Compound	Space group	Theory	Result
Ca2PN3	Cmc2_1	ML-r²SCAN+rVV10, quasi-harmonic to first order	mean linear thermal expansion at 300 K by r2SCAN 7.9 10⁻⁶/K
Ru2Cu	Pnma	ML-r²SCAN, quasi-harmonic to first order	mean linear thermal expansion at 300 K by r2SCAN 9.0 10⁻⁶/K
Al5Ag7MoPd2	C2/m	ML-r2SCAN	mean linear thermal expansion at 300 K 15.6 ppm/K
ordered In0.875Al0.125P	F-43m	ML-r2SCAN	mean linear thermal expansion at 300 K 4.8 ppm/K
Al4Ga2O9	C2	ML-r²SCAN, quasi-harmonic to first order	mean linear thermal expansion at 300 K by r2SCAN 5.5 10⁻⁶/K
VSe	P-6m2	ML-r2SCAN	mean linear thermal expansion at 300 K 12.2 ppm/K
Mo2N	P-31m	ML-r2SCAN	mean linear thermal expansion at 300 K 5.8 ppm/K
Al2Ni7B7	Cm	ML-r²SCAN, quasi-harmonic to first order	mean linear thermal expansion at 300 K by r2SCAN 9.0 10⁻⁶/K
NiGa3	Pnma	ML-r2SCAN	mean linear thermal expansion at 300 K 16.9 ppm/K
MgBe3MnB3Pu3O18	P-6c2	ML-r²SCAN, quasi-harmonic to first order	mean linear thermal expansion at 300 K by r2SCAN 4.7 10⁻⁶/K
Ca2ZrTiO6	Fm-3m	ML-r2SCAN	mean linear thermal expansion at 300 K 9.5 ppm/K
RaSmCdPSe2	Cmcm	ML-r²SCAN+rVV10, quasi-harmonic to first order	mean linear thermal expansion at 300 K by r2SCAN 14.0 10⁻⁶/K